Machine-learning estimates, not calculations

With ML-hybrid DFT (HSE06), we obtain for W on Hf's site next to interstitial Ni in monoclinic HfO2 (P21/c) (remark: shallow levels aren't counted) a (3+/2+) level's depth below the conduction band minimum of 3.35 eV.